Estimates for ideal, clean interfaces

ML-estimated r²SCAN+rVV10 gives a Cmcm ZrTe5(010)/P63/mmc Ta2GaC(0001) junction an ideal work of separation of 1.94 J m-2. ML-estimated r²SCAN+rVV10 gives an I4/mmm WSi2(001)/R3m Ga3PO7(11-20) junction (remark: this method failed a lab check: work of separation) an ideal work of separation of 2.5 J m-2. ML-estimated r²SCAN+rVV10 predicts that Cmc21 Si2N2O(110) on Pm-3m Ca3BiN(110) has an ideal work of separation of 1.55 J m-2. ML-estimated r²SCAN+rVV10 predicts that a P4/nmm AgLaOS(001)/I-42d CuPN2(101) junction has an ideal work of separation of 2.08 J m-2.